Machine-learning estimates, not calculations

P-31m CaSb2O6(10-11)/I4/m Ga2Te5(100) stack by ML-estimated r2SCAN+rVV10 => work of separation 0.38 J/m²
Li(110) in contact with NbSi2(11−21) by ML-estimated r2SCAN+rVV10 (remark: this method has passed no lab check, and failed one on pairs that react) => work of separation 2.16 J/m²